GeWO<sub>5</sub> (#46) | ML-HSE06 hybrid DFT | estimated band gap: 4.03 eV
H<sub>11</sub>C<sub>20</sub>S<sub>3</sub>BrN<sub>6</sub> (#4) | ML-HSE06 hybrid DFT | estimated band gap: 2.37 eV
Sn3TeS2O15 (Pbca) | ML-G0W0 with spin-orbit coupling | estimated band gap: 4.88 eV
Ca<sub>4</sub>MgZnO<sub>6</sub> (#115) | ML-HSE06 hybrid DFT | estimated band gap: 4.62 eV
Sb<sub>2</sub>SiO<sub>5</sub> (#36) | ML-DD-r2SCANH with spin-orbit coupling | estimated band gap: 5.15 eV
SiMnSb (#216) | ML-HSE06 hybrid DFT | estimated band gap: 0.00 eV
Na<sub>4</sub>SnTe<sub>4</sub> (#121) | ML-DD-RSH-CAM | estimated band gap: 2.34 eV
K<sub>3</sub>ZnCl<sub>5</sub> (#140) | ML-HSE06 hybrid DFT | estimated band gap: 5.84 eV
Hf<sub>3</sub>Pd<sub>2</sub>Si<sub>4</sub> (#12) | ML-HSE06 hybrid DFT | estimated band gap: 0.00 eV
Mn<sub>5</sub>IrS<sub>8</sub> (#12) | ML-HSE06 hybrid DFT | estimated band gap: 0.00 eV
Tb(CH3ON)2(HCO2)3 (C2) | ML-HSE06 hybrid DFT (remark: 4f levels left out) | estimated band gap: 6.47 eV
MgCa<sub>5</sub>O<sub>6</sub> (#5) | ML-HSE06 hybrid DFT | estimated band gap: 5.56 eV